# Surrogate-model predictions

Cu (copper) (space group P6_3/mmc, hexagonal), isolated Ba impurity by ML-r²SCAN → E_sol relative to the pure solute element 4.10 eV